Surrogate-model predictions

Calculations on the hexagonal Be(10-10)/tetragonal SnO2(110) interface with ML-estimated r2SCAN+rVV10 (remark: this method failed a lab check: work of separation) yield a work of interfacial separation of 2.05 J/m^2.

Calculations on the cubic SrMg(100)/cubic V3Si(100) interface with ML-estimated r2SCAN+rVV10 yield a work of interfacial separation of 2.31 J/m^2.

Calculations on the cubic TaIr3(100)/L21 Co2FeAl(110) interface with ML-estimated r2SCAN+rVV10 yield a work of interfacial separation of 5.34 J/m^2.

With ML-estimated r2SCAN+rVV10, we obtain for the Td-WTe2(001)/body-centered tetragonal In(110) interface a work of interfacial separation of 0.46 J/m^2.

Calculations on the cubic Cu3Au(110)/chalcopyrite CuInTe2(110) interface with ML-estimated r2SCAN+rVV10 (remark: this method failed a lab check: work of separation) yield a work of interfacial separation of 1.6 J/m^2.

With ML-estimated r2SCAN+rVV10, we obtain for Fm-3m ScSe(100) on Cmcm InI(010) (remark: this method failed a lab check: work of separation) a work of interfacial separation of 0.39 J/m^2.

With ML-estimated r2SCAN+rVV10, we obtain for P-3m1 TiSe2(0001) on I4/m Ti5Se4(110) a work of interfacial separation of 0.75 J/m^2.

Calculations on P42/mnm IrO2(101) on P63/mmc Re(10-10) with ML-estimated r2SCAN+rVV10 yield a work of interfacial separation of 4.4 J/m^2.

With ML-estimated r2SCAN+rVV10, we obtain for Pb(001) on OsO2(110) (rutile structure) (remark: this method has passed no lab check, and failed one on pairs that react) a work of separation (WoS) of 1.36 J/m^2.

Calculations on the V-terminated SrVO3(001) (cubic perovskite structure)/Ir(111) interface with ML-estimated r2SCAN+rVV10 (remark: this method has passed no lab check, and failed one on pairs that react) yield a work of separation (WoS) of 1.76 J/m^2.

With ML-estimated r2SCAN+rVV10, we obtain for the bcc Cr(100)/orthorhombic RuB2(110) interface a work of interfacial separation of 3.89 J/m^2.

Calculations on the NaCl-type ThGe(100)/trigonal CaMg2N2(0001) interface with ML-estimated r2SCAN+rVV10 (remark: this method failed a lab check: work of separation) yield a work of interfacial separation of 1.29 J/m^2.

With ML-estimated r2SCAN+rVV10, we obtain for the monoclinic CuAl(001)/hexagonal YCu5(10-10) interface a work of interfacial separation of 2.81 J/m^2.

With ML-estimated r2SCAN+rVV10, we obtain for the hexagonal Ru(10-10)/orthorhombic Pd7Se4(110) interface a work of interfacial separation of 3.37 J/m^2.

Calculations on the tetragonal Ta2Si(112)/TiSi2(010) [Fddd] interface with ML-estimated r2SCAN+rVV10 yield a work of interfacial separation of 4.63 J/m^2.

Calculations on P63/mcm Hf5Al3N(10-10) on C2/m TaAs2(20-1) with ML-estimated r2SCAN+rVV10 yield a work of interfacial separation of 2.99 J/m^2.

With ML-estimated r2SCAN+rVV10, we obtain for the orthorhombic PtSi(101)/cementite-type Cr3C(010) interface a work of interfacial separation of 4.83 J/m^2.

With ML-estimated r2SCAN+rVV10, we obtain for R-3m Ba2NF(10-14) on Fm-3m LiH(100) a work of interfacial separation of 0.49 J/m^2.

With ML-estimated r2SCAN+rVV10, we obtain for the cubic ScAl3(100)/defect chalcopyrite ZnIn2Se4(001) interface (remark: this method failed a lab check: work of separation) a work of interfacial separation of 1.49 J/m^2.

Calculations on I4/mcm Mo5Si3(110) on R-3m MgCN2(01-12) with ML-estimated r2SCAN+rVV10 (remark: this method failed a lab check: work of separation) yield a work of interfacial separation of 1.12 J/m^2.

With ML-estimated r2SCAN+rVV10, we obtain for the zinc-blende BeTe(110)/cubic TlBr(110) interface a work of interfacial separation of 0.51 J/m^2.

With ML-estimated r2SCAN+rVV10, we obtain for the C15 YRh2(110)/M'-GdTaO4(010) interface (remark: this method failed a lab check: work of separation) a work of interfacial separation of 1.58 J/m^2.

With ML-estimated r2SCAN+rVV10, we obtain for Pmmn Cu3Sn(100) on P63/mmc Tc(10-10) a work of interfacial separation of 3.51 J/m^2.

Calculations on the anti-ThCr2Si2-type Gd2BiO2(101)/cubic LaNi2(100) interface with ML-estimated r2SCAN+rVV10 yield a work of interfacial separation of 2.15 J/m^2.

Calculations on the hexagonal Cd(10-11)/2H-AgAlO2(10-10) interface with ML-estimated r2SCAN+rVV10 (remark: this method failed a lab check: work of separation) yield a work of interfacial separation of 0.89 J/m^2.

Calculations on the WSi2(110) (molybdenum disilicide structure)/CuAu(101) interface with ML-estimated r2SCAN+rVV10 (remark: this method has passed no lab check, and failed one on pairs that react) yield a work of separation (WoS) of 2.92 J/m^2.

Calculations on the tetragonal Hf3Ge(100)/cubic ScB12(100) interface with ML-estimated r2SCAN+rVV10 yield a work of interfacial separation of 5.23 J/m^2.

Calculations on F-43m TiCoSb(110) on Cmm2 V2MoO8(010) with ML-estimated r2SCAN+rVV10 yield a work of interfacial separation of 2.59 J/m^2.

With ML-estimated r2SCAN+rVV10, we obtain for the monoclinic Sr2Ru3O10(10-1)/cubic MgSe(100) interface (remark: this method failed a lab check: work of separation) a work of interfacial separation of 1.06 J/m^2.

Calculations on the hexagonal Ru(10-10)/orthorhombic CsS(011) interface with ML-estimated r2SCAN+rVV10 (remark: this method failed a lab check: work of separation) yield a work of interfacial separation of 1.56 J/m^2.

With ML-estimated r2SCAN+rVV10, we obtain for the 4H SiC(0001)B/hexagonal MoS2(0001) interface a work of interfacial separation of 0.65 J/m^2.

With ML-estimated r2SCAN+rVV10, we obtain for the cubic PbTe(100)/hexagonal AlN(10-10) interface a work of interfacial separation of 0.81 J/m^2.